Estimates for ideal, clean interfaces

orthorhombic TiSi(210) with a cubic ZrN(100) overlayer by surrogate r2SCAN+rVV10 => work per unit area to separate the interface into two free surfaces 1.74 J/m^2